Estimates, from a fitted model

Columns: ML-estimated characteristic Debye temperature [K]; ML-estimated melting temperature [K]; ML-estimated atomic volume Ω [Å³ per atom]; ML-estimated formation enthalpy [eV/atom]
Li0.88Nb3O1.53N2.47 442, 2100, 10.82, -1.67
LaPt13 236, 2000, 16.67, -0.19
Amm2 GdAgC2 308, 1600, 15.57, -0.08
Ca3Gd19Cu5Ru6 188, 1000, 26.1, -0.23
RbBrO2F2 184, 480, 18.51, -1.16
KRu2As2 226, 1400, 20.9, -0.45
CaBi4 118, 720, 31.8, -0.36
CsBi 98.6, 840, 47.6, -0.49
Ba6Nb2ZnSb6S21 219, 1100, 26.7, -1.20
I4/mcm Mo5Si0.41B2.59 553, 2500, 11.96, -0.39
YRh4B3.6O0.4 478, 2000, 11.77, -0.71
Sn14P11Pt8 276, 1200, 20.3, -0.47
Sr8Ga7.2Si38.8 421, 1100, 20.1, -0.21
P4332 Mg2Au3Ta 222, 1500, 17.32, -0.39
KAl2 339, 910, 26.2, -0.05
Ba2CuTe0.6W0.4O6 354, 1700, 13.70, -2.29
Zn2CuAsS4 324, 1100, 19.82, -0.58
YPd2P1.9Lu0.1 306, 1700, 16.27, -1.04
Sc2NiPt 302, 1800, 16.80, -0.83
P6/mmm DySn6S6 241, 1100, 24.5, -0.75
Ca2NbZn2As2F7 326, 1200, 15.70, -2.69
Er3Ru2Si3 334, 2000, 18.50, -0.89
Mn9Al2In3Cu6 315, 1100, 14.68, -0.08
Zr(MnAu)6 252, 1600, 16.42, -0.25
Na2Pr3Al6Cu15Hg2 286, 1200, 16.53, -0.25
In2CS 306, 1200, 20.2, -0.12
BaAl2As2 295, 1700, 25.8, -0.84
Cr0.73Ru0.27 487, 1800, 12.63, 0.04
I4/mcm Zr2Ni0.65Fe0.35 229, 1300, 18.74, -0.31
TaMn5 403, 1700, 13.02, -0.09
K0.9Tl0.1Co2As2 249, 1200, 19.25, -0.37
Al7Nb3 582, 1900, 16.01, -0.43